These calculated values have been blurred a little, so none is exact.

Density functional theory with approximate HSE06 hybrid DFT puts the pair binding energy (> 0 is attractive) for neutral pair from neutral constituents for a pair made of the F self-interstitial and Na incorporated on the Ca sublattice in alpha-CaF₂ at about 0.2 eV.
According to approximate HSE06 hybrid DFT, the pair binding energy (> 0 is attractive) for neutral pair from neutral constituents for a pair made of an interstitial F atom and Ga incorporated on the Si sublattice in zinc-blende SiGe (F-43m, No. 216, ordered alloy) (remark: Ga_Si–F_i(0) can rearrange into a lower defect; Ga_Si–F_i can rearrange into a lower defect; F_i can rearrange into a lower defect) equals about 1.0 eV.
Approximate HSE06 hybrid DFT puts the pair binding energy (> 0 is attractive) for neutral pair from neutral constituents for As on Si's site next to interstitial N in diamond cubic Si (Fd-3m) at about 1.3 eV.
Estimated pair binding energy (> 0 is attractive) for neutral pair from neutral constituents for C on As's site next to C on As's site in CuAu-I ordered InGaAs2 (P-4m2, an ordered alloy) (remark: the host may rearrange around C_As–C_As(0)) (approximate HSE06 hybrid DFT): 0.02 eV.
The approximate HSE06 hybrid DFT data give the pair binding energy (> 0 is attractive) for neutral pair from neutral constituents for N on O's site next to a vacancy of In in bixbyite In2O3 (Ia-3) as 3.8 eV.
Our approximate HSE06 hybrid DFT estimate of the pair binding energy (> 0 is attractive) for neutral pair from neutral constituents for Mg on Al's site next to interstitial H in rhombohedral LaAlO3 (R-3c) is 5.42 eV.
Estimated pair binding energy (> 0 is attractive) for neutral pair from neutral constituents for C on N's site next to Ge on Ga's site in wurtzite GaN (P63mc) (approximate HSE06 hybrid DFT): 3.44 eV.
Turning to a pair made of an interstitial H atom and Si incorporated on the Ga sublattice in GaN, the approximate HSE06 hybrid DFT pair binding energy (> 0 is attractive) for neutral pair from neutral constituents amounts to 1.4 eV.
Modelling a pair made of the Al vacancy and F incorporated on the O sublattice in theta-Al₂O₃ (C2/m, No. 12) with approximate HSE06 hybrid DFT, one finds that the pair binding energy (> 0 is attractive) for neutral pair from neutral constituents is about 7.06 eV.
Based on approximate HSE06 hybrid DFT, the pair binding energy (> 0 is attractive) for neutral pair from neutral constituents for a pair made of an interstitial H atom and S incorporated on the As sublattice in CuAu-I ordered InGaAs₂ (P-4m2, No. 115, ordered alloy) is estimated at 0.4 eV.
The pair binding energy (> 0 is attractive) for neutral pair from neutral constituents for a pair made of Zn incorporated on the In sublattice and Mo incorporated on the In sublattice in bixbyite In₂O₃ (Ia-3, No. 206), according to approximate HSE06 hybrid DFT, is 2.8 eV.
With exchange and correlation described by approximate HSE06 hybrid DFT, the pair binding energy (> 0 is attractive) for neutral pair from neutral constituents for a pair made of Zn incorporated on the Cu sublattice and Cl incorporated on the O sublattice in cubic Cu₂O (Pn-3m, No. 224) is 1.3 eV.
